ML-r2SCAN+rVV10 with HSE06 band edges predicts that Tl(0001) deposited on TiO2-terminated SrTiO3(001) has a Schottky barrier to the conduction band of 0.17 eV.